At the ML-r²SCAN level, a Ti4CrPtW16(010) slab (#31) shows an E_surf of 3.18 J/m².
According to ML-r2SCAN on a learned potential's paths, O vacancy (V_O) diffusion in YAsO3 (#92) (ion charge: -2, path: the easiest) has a migration energy of 0.52 eV.
According to ML-r2SCAN+rVV10, tetragonal BiOBr (001) with a tetragonal Ta2Se (001) overlayer (remark: this method failed a lab check) has a W_sep of 0.32 J/m².
At the ML-BEEF-vdW, on RPBE's structures level, a Ti4Nb2N7(112) slab (#115) shows a ΔE_ads of H* (DFT, BEEF-vdW) of -0.51 eV.
At the ML-HSE06 level, a Mg-on-Sc substitution in ScAuSn (#216) (remark: further charges may be stable) shows an acceptor level (-/0) above Ev of 0.01 eV.
According to ML-HSE06+SOC, the MgS0.125Se0.5625Te0.3125/In0.375Al0.625P0.75Sb0.25 heterojunction (substrate: CdS0.5625Se0.4375(110)) (remark: this method failed a lab check) has a valence band lineup (MgS0.125Se0.5625Te0.3125 measured from In0.375Al0.625P0.75Sb0.25) of -1.19 eV.
According to ML-r2SCAN+rVV10, a NdAlSCl3(10-10) slab (#146) (from the bulk band edges) (remark: 4f levels left out) has an ionization potential of 5.03 eV.
At the ML-r2SCAN+rVV10 level, TlRh3S6O2 (#11) shows a predicted Eg of 0.63 eV.
According to ML-PBEsol+SOC, YZrCuIr7Rh6 (#99) has a resistivity ρ at 300 K of 23.7 uOhm cm.
At the ML-r²SCAN level, a neutral Cd vacancy in BaCdS3 (#14) (Cd-rich) shows an energy of formation of 2.34 eV.
According to ML-r2SCAN+rVV10, single-layer MoSe2 in contact with PtTe has an unrelaxed work of adhesion of 0.33 J/m².
At the ML-r2SCAN+rVV10 level, amorphous Ge51Si49 oxide (remark: a learned potential made the glass) shows an elastic modulus (E) of 55 GPa.